Rough figures, taken from calculations and perturbed at random

Crystal & Symmetry & System & Method & Remark & Result \\
\hline
4H-SiC & P63mc & interstitial O next to interstitial O & approximate DFT-HSE06 & O_i–O_i(+2) can rearrange into a lower defect & E$_{bind}$ (O$_{\mathrm{i}}^{+1}$ + O$_{\mathrm{i}}^{+1}$ ⇌ (O$_{\mathrm{i}}$-O$_{\mathrm{i}}$)$^{+2}$, energy released on pairing) 1.32 eV \\
monoclinic HfO2 & P21/c & W on Hf's site next to Zr on Hf's site & approximate DFT-HSE06 & - & ε(+2/+1) − E$_v$ 2.81 eV \\